Learned estimates of DFT results for real and hypothetical materials (not simulated directly):

| Crystal | Functional | Remark | Interfacial work of separation [J m-2] |
|---|---|---|---|
| cubic LiI(100)/cubic GeTe(111) stack | ML-r²SCAN+rVV10 | this method failed a lab check | 0.29 |
| Fm-3m Th(110) on P21/m HfS3(001) | ML-r²SCAN+rVV10 | this method failed a lab check | 2.73 |